Approximate values from a learned model for materials that may not exist (not first-principles results):

ML-DFT (r2SCAN) run on (0001) rhombohedral NbO3Si surface in No. 148 finished: surface energy = 0.92 J m-2
ML-HSE06 + SOC run on InAs/In0.3125Al0.6875As0.3125Sb0.6875 heterojunction grown on InAs(001) (remark: this method failed a lab check) finished: conduction band offset (In0.3125Al0.6875As0.3125Sb0.6875 relative to InAs) = 1.26 eV
ML-DFT (PBEsol) run on rhombohedral cadmium indium magnesium oxide (Cd2In3Mg3O12) in No. 146 finished: shear modulus G = 42.9 GPa
ML-DFT (r2SCAN) run on orthorhombic Na2Mg2Ga intermetallic in No. 63 finished: bulk modulus B_0 = 22.4 GPa
ML-r2SCAN+rVV10 with HSE06 band edges run on ML GeS in contact with Cu (110) (remark: this method failed a lab check) finished: n-type Schottky barrier height = 0.91 eV
ML-HSE06 + SOC run on InAsP (P content 93.75%)/InGaP (In content 62.5%) heterojunction grown on GaSb(001) (remark: this method failed a lab check) finished: valence band offset (InAs0.0625P0.9375 relative to In0.625Ga0.375P) = -0.15 eV
ML-DFT (r2SCAN) run on cubic lithium rhodium germanide (LiRh2Ge) in No. 225 finished: room-temperature resistivity = 3.83 μΩ-cm
ML-DFT (r2SCAN) run on orthorhombic MgAgW intermetallic in No. 38, (111) surface finished: surface energy = 1.42 J m-2
ML-DFT (r2SCAN) run on amorphous In39Al29S32 (remark: a learned potential made the glass) finished: static relative permittivity = 18.5
ML-DFT (r2SCAN) run on ZrB2 on ZnTe (110) finished: specific interface energy γ_i = 1.73 J m-2
ML-hybrid DFT (HSE06) run on Y2O2(CN2) in Immm, (012) surface, from the bulk band edges finished: E_vac − E_VBM = 6.45 eV
ML-r2SCAN+rVV10 run on bilayer Cu3I2O6Se2 (remark: this method failed a lab check) finished: work of adhesion = 0.282 J m-2
ML-DFT (r2SCAN) run on Zr2Ni on BeTe (001) finished: specific interface energy γ_i = 0.12 J m-2
ML-DFT (r2SCAN) run on cubic MnCoPdGa intermetallic in No. 216 finished: plasma frequency = 5.82 eV
ML-r2SCAN+rVV10 with HSE06 band edges run on cubic LiCl (100)/tetragonal K2HgO2 (001) heterojunction finished: valence band offset (LiCl relative to K2HgO2) = -3.06 eV
ML-DFT (r2SCAN) run on rhombohedral calcium strontium chromium oxide (CaSrCr2O8) in No. 148 finished: bulk modulus B_0 = 54 GPa
ML-DFT (r2SCAN) run on monoclinic Bi5Po2RbS6 in No. 6 finished: high-frequency dielectric constant = 12.0
ML-DFT (r2SCAN) run on (113) monoclinic C12H28B10Si2 surface in No. 12 finished: surface energy = 0.04 J m-2
ML-DFT (r2SCAN) run on trigonal sodium lithium zinc selenide (NaLiZnSe2) in No. 156 finished: shear modulus G = 22.7 GPa
ML-r2SCAN+U and HSE06 run on K2CaCo2Mo3F27 in R3m finished: static dielectric constant κ = 5.89
ML-HSE06 + SOC run on In0.125Al0.875As0.625Sb0.375/AlSb on GaSb(001) (remark: this method failed a lab check) finished: valence band offset (In0.125Al0.875As0.625Sb0.375 relative to AlSb) = -0.17 eV
ML-r2SCAN with HSE06 band edges run on Nb3Ge on ZnSe (110) (remark: this method failed a lab check) finished: n-type Schottky barrier height = 0.86 eV
ML-hybrid DFT (HSE06) run on (NH4)2Sr3(TeO4)3(OH)2·2H2O in Cmc21 finished: predicted bandgap = 4.89 eV
ML-r2SCAN+rVV10 run on Fm-3m Pt(100) on Pnma Ir2Si(010) (remark: this method failed a lab check) finished: interfacial work of separation = 4.83 J m-2
ML-DFT (r2SCAN) run on (103) tetragonal N2SeTh2 surface in No. 139, from the bulk band edges finished: E_vac − E_VBM = 4.26 eV
ML-r2SCANh run on Sc2In2As2O9 in P21/m (remark: without LO-TO splitting) finished: top zone-centre optical mode = 818 1/cm
ML-DFT (PBEsol) run on tetragonal erbium iron silicide (ErFe11Si) in No. 129 finished: ΔE_f = -0.11 eV/atom
an ML model of a dielectric-dependent hybrid + SOC run on β-Al1.5In0.5O3/β-Ga2O3 on β-Al0.5Ga1.5O3(010) (remark: this method failed a lab check) finished: conduction band offset (β-Ga2O3 relative to β-Al1.5In0.5O3) = -0.79 eV
ML-DFT (r2SCAN) run on orthorhombic ordered Mg0.25Zn0.75O in No. 31, evaluated at temperature T = 300 K finished: lattice contribution to thermal conductivity in the isotopically pure limit = 28.9 W/(m·K)
ML-DFT (r2SCAN) run on amorphous 74Ta2O5-26Sc2O3 (mol%) (remark: a learned potential made the glass) finished: static relative permittivity = 18.9
ML-r2SCAN+rVV10 with HSE06 band edges run on tetragonal FePt (001)/cubic LaAlO3 (110) stack (remark: this method failed a lab check) finished: n-type Schottky barrier height = 0.88 eV
ML-DFT (r2SCAN) run on tetragonal Ca4AuSr3 intermetallic in No. 123, (100) surface finished: surface energy = 0.48 J m-2